{"compound": "Cu2BSe3", "space_group": "Cmc21", "system": "Se_i diffusion, path: the easiest", "method": "ML-r²SCAN on a learned potential's paths", "migration barrier [eV]": 0.31}
{"compound": "CaLaMg2Co", "space_group": "P4/mmm", "system": "Co_i diffusion, path: the easiest", "method": "ML-r²SCAN on a learned potential's paths", "migration barrier [eV]": 0.61}
{"compound": "Ga10Sb3As2P5", "space_group": "P-4m2", "system": "P migration by the interstitial mechanism, path: the easiest", "method": "ML-HSE06 on a learned potential's paths", "migration barrier [eV]": 0.82}
{"compound": "SrSiOTe2", "space_group": "P212121", "system": "strontium vacancy migration, ion charge: 2, path: the easiest", "method": "ML-HSE06 on a learned potential's paths", "migration barrier [eV]": 0.83}
{"compound": "Y3Si2", "space_group": "P4/mbm", "system": "Y_i diffusion, path: the easiest", "method": "ML-r²SCAN on a learned potential's paths", "migration barrier [eV]": 0.36}
{"compound": "Ca2MgGe2", "space_group": "P4/mbm", "system": "Ca_i diffusion, path: the easiest", "method": "ML-r²SCAN on a learned potential's paths", "migration barrier [eV]": 0.25}
{"compound": "BaWO4", "space_group": "I41/a", "system": "Ba migration by the interstitial mechanism, charge: 2, path: the easiest", "method": "ML-HSE06 on a learned potential's paths", "migration barrier [eV]": 0.19}
{"compound": "Ba2Nb2O7", "space_group": "Cmc21", "system": "barium vacancy migration, ion charge: 2, path: the easiest", "method": "ML-r²SCAN on a learned potential's paths", "migration barrier [eV]": 1.85}
{"compound": "Mg18Ti7V21Co6", "space_group": "P-31m", "system": "cobalt vacancy migration, path: the easiest", "method": "ML-r²SCAN on a learned potential's paths", "migration barrier [eV]": 1.61}
{"compound": "Mo2NiP2", "space_group": "Immm", "system": "phosphorus vacancy migration, path: the easiest", "method": "ML-r²SCAN on a learned potential's paths", "migration barrier [eV]": 1.42}
{"compound": "Tc4FeGe3", "space_group": "P-31m", "system": "germanium vacancy migration, path: the easiest", "method": "ML-r²SCAN on a learned potential's paths", "migration barrier [eV]": 0.87}
{"compound": "NiCoO2", "space_group": "P4/mmm", "system": "Co_i diffusion, ion charge: 3, path: the easiest", "method": "ML-HSE06 on a learned potential's paths", "migration barrier [eV]": 0.74}
{"compound": "MnBe2O4", "space_group": "P21/c", "system": "manganese vacancy migration, ion charge: 2, path: the easiest", "method": "ML-HSE06 on a learned potential's paths", "migration barrier [eV]": 2.48}
{"compound": "TiMo2N4", "space_group": "C2/m", "system": "nitrogen vacancy migration, path: the easiest", "method": "ML-r²SCAN on a learned potential's paths", "migration barrier [eV]": 2.42}
{"compound": "Ag2CdSnS4", "space_group": "Amm2", "system": "Ag_i diffusion, ion charge: 1, path: the easiest", "method": "ML-HSE06 on a learned potential's paths", "migration barrier [eV]": 0.15}
{"compound": "Ba15MgSn8O32", "space_group": "Cm", "system": "Mg_i diffusion, ion charge: 2, path: the easiest", "method": "ML-HSE06 on a learned potential's paths", "migration barrier [eV]": 1.04}
{"compound": "LiYZnAs2", "space_group": "P3m1", "system": "Y_i diffusion, ion charge: 3, path: the easiest", "method": "ML-r²SCAN on a learned potential's paths", "migration barrier [eV]": 1.52}
{"compound": "Sr8Al8SnAu7", "space_group": "P-6", "system": "Al_i diffusion, path: the easiest", "method": "ML-r²SCAN on a learned potential's paths", "migration barrier [eV]": 0.69}
{"compound": "GaAl3P4", "space_group": "P-43m", "system": "aluminum vacancy migration, ion charge: 3, path: the easiest", "method": "ML-r²SCAN on a learned potential's paths", "migration barrier [eV]": 1.82}
{"compound": "CdSr3Ti4O12", "space_group": "P4/mmm", "system": "Cd migration by the vacancy mechanism, charge: 2, path: the easiest", "method": "ML-HSE06 on a learned potential's paths", "migration barrier [eV]": 3.01}
{"compound": "BaRh2N2", "space_group": "I4/mmm", "system": "nitrogen vacancy migration, path: the easiest", "method": "ML-r²SCAN on a learned potential's paths", "migration barrier [eV]": 2.03}
{"compound": "In8SbP7", "space_group": "F-43m", "system": "In_i diffusion, path: the easiest", "method": "ML-r²SCAN+rVV10 on a learned potential's paths", "migration barrier [eV]": 0.67}
{"compound": "CeCrTeO6", "space_group": "P-31c", "system": "cerium vacancy migration, ion charge: 3, path: the easiest", "method": "ML-HSE06 on a learned potential's paths", "migration barrier [eV]": 3.22}
{"compound": "Ca3Al2As4", "space_group": "C2/c", "system": "As migration by the vacancy mechanism, charge: -3, path: the easiest", "method": "ML-HSE06 on a learned potential's paths", "migration barrier [eV]": 0.92}
{"compound": "C8H8O4W", "space_group": "Aea2", "system": "tungsten vacancy migration, ion charge: 2, path: the easiest", "method": "ML-r²SCAN on a learned potential's paths", "migration barrier [eV]": 2.10}
{"compound": "Rh3Sn2S2", "space_group": "R-3m", "system": "S_i diffusion, path: the easiest", "method": "ML-r²SCAN on a learned potential's paths", "migration barrier [eV]": 0.69}
{"compound": "GdB3O6", "space_group": "R-3c", "system": "oxygen vacancy migration, ion charge: -2, path: the easiest", "method": "ML-HSE06 on a learned potential's paths", "migration barrier [eV]": 0.69}
{"compound": "Rb2Si3O7", "space_group": "P63/mmc", "system": "silicon vacancy migration, ion charge: 2, path: the easiest", "method": "ML-r²SCAN on a learned potential's paths", "migration barrier [eV]": 2.10}
{"compound": "Ni3SbPt2Se2", "space_group": "Pnma", "system": "Ni_i diffusion, path: the easiest", "method": "ML-r²SCAN on a learned potential's paths", "migration barrier [eV]": 0.69}
{"compound": "pyrochlore Ca2Sb2O7", "system": "calcium vacancy migration, ion charge: 2, path: the easiest", "method": "ML-HSE06 on a learned potential's paths", "migration barrier [eV]": 2.23}
{"compound": "Sr5Pt2Au", "space_group": "I4/mcm", "system": "Sr_i diffusion, path: the easiest", "method": "ML-r²SCAN on a learned potential's paths", "migration barrier [eV]": 0.17}
{"compound": "MgO", "system": "Mg_i diffusion, ion charge: 2, path: the easiest", "method": "ML-HSE06 on a learned potential's paths", "migration barrier [eV]": 0.87}